Within ML-r2SCAN shifted to the HSE06 gap, BaMnH9 (P63/mmc) is found to have an ideal solar cell efficiency η (thickness L = 0.5 μm, direct absorption) of 0.1 %.

C7H15BF3N3O3S (P-1) was studied in ML-r2SCAN+rVV10, where its estimated direct gap Eg^dir equals 4.67 eV.